Rough figures, taken from calculations and perturbed at random

According to approximate HSE06, the nearest-neighbour pair of Zn at a site normally held by Si and substitutional Ge on the Si site in diamond cubic Si (Fd-3m) has a binding energy (attraction positive) for Ge_Si(0) + Zn_Si(-2) → Ge_Si–Zn_Si(-2) of 0.2 eV. At the approximate HSE06 level, indium in place of one hafnium atom next to tantalum at a hafnium site in monoclinic HfO2 shows a binding energy (positive if they attract) (In_Hf(-1) + Ta_Hf(+1) → In_Hf–Ta_Hf(0)) of 0.4 eV. At the approximate HSE06 level, the Ga_Hf-Ta_Hf complex in HfZrO4 (Pc) (an ordered alloy) shows a pair binding energy at total charge -1 of -0.17 eV. According to approximate HSE06, the P_C-O_i pair in 4H-SiC has a binding energy associated with P_C(+1) + O_i(-2) → P_C–O_i(-1) of 0.96 eV. According to approximate HSE06, an O vacancy beside substitutional Nb on the Zr sublattice in monoclinic ZrO2 has an association energy for Nb_Zr(0) + v_O(+1) → Nb_Zr–v_O(+1) of 0.45 eV. At the approximate HSE06 level, a complex of substitutional F on the N site and an empty Ga lattice site at nearest-neighbour separation in α-GaN shows a binding energy (positive if they attract) (F_N(+2) + v_Ga(-2) → F_N–v_Ga(0)) of 3.13 eV. According to approximate HSE06, beryllium in place of one boron atom next to a sulfur atom occupying a nitrogen site in cubic BN has a reaction energy gain for Be_B(-1) + S_N(+1) → Be_B–S_N(0) of 0.89 eV. According to approximate HSE06, a nearest-neighbor pair of an O vacancy and Ge replacing a Ga atom in β-Ga2O3 (remark: Ge_Ga–v_O(+3) has rearranged away from the named sites) has a binding energy associated with Ge_Ga(+1) + v_O(+2) → Ge_Ga–v_O(+3) of -0.74 eV.